Surrogate-model predictions for materials that may not exist

We ran ML-r2SCAN meta-GGA on hexagonal Au6Pt4Pd5Cu2Al3 (P-6m2) and found that its reflectivity at 550 nm is 58.2 %. When the Nb(110)/C49-type TiSi2(111) interface is calculated with ML-r2SCAN+rVV10 (remark: this method failed a lab check), the contact angle θ is 53 degrees. We ran ML-r2SCAN meta-GGA on Ti2RuAu6 (C2/m) and found that its density of states at the Fermi level is 0.480 per eV per atom. When triclinic HgNi2SrPO8 (P1) is calculated with ML-r2SCAN+U, the phonon free energy at 50 K is 72.7 meV atom⁻¹. When cubic PtIrAgCo2Fe (F-43m) is calculated with ML-r2SCAN meta-GGA, the DOS at the Fermi level is 0.552 per eV per atom. When monoclinic CuCoMn2Po4 (C2) is calculated with ML-r2SCAN meta-GGA, the volume-normalised absorption cross-section of a small spherical particle in water over 700–1350 nm is 6.91 μm²/μm³. We ran ML-r2SCAN meta-GGA on monoclinic MoYbBiO5 (P21/m) and found that its formation energy per atom including spin-orbit coupling is -2.29 eV atom⁻¹. When tetragonal CuPd3La2P4 (P-4m2) is calculated with ML-r2SCAN meta-GGA, the lowest bulk plasmon energy is 15.6 eV. We ran ML-r2SCAN meta-GGA on tetragonal PtPd2IrFe2 (P4/mmm) and found that its largest atomic magnetic moment is 3.42 μB. When rhombohedral Rh9Y2Sr (R-3m) is calculated with ML-r2SCAN meta-GGA, the imaginary part of the interband dielectric function at 1 eV is 53.9. When a cubic NaCl(100)/triclinic Ca2V2O7(101) junction is calculated with ML-r2SCAN+rVV10, the minimum interfacial distance is 2.27 Å. When orthorhombic Al6Mo28BaGe2B32 (Cmmm) is calculated with ML-r2SCAN meta-GGA, the magnetic moment per atom is 0.000 μ_B/atom. When CsAgPS3 (C2/m) is calculated with ML-r2SCAN+rVV10 shifted to the HSE06 gap, the 589 nm absorption coefficient due to k-conserving transitions is 0.0 per μm. When K6TaVS8 (P-4m2) is calculated with ML-r2SCAN+rVV10, the ZPE is 32.7 meV atom⁻¹. When monoclinic GaZn5Ni6 (P2/m) is calculated with ML-r2SCAN meta-GGA, the maximum ρλ over the transport axes is 16.3 ×10⁻¹⁶ Ω m². We ran ML-r2SCAN meta-GGA on orthorhombic Ga3Zn3Hf2 (Pmmm) and found that its maximum ρλ over the transport axes is 16.4 ×10⁻¹⁶ Ω m².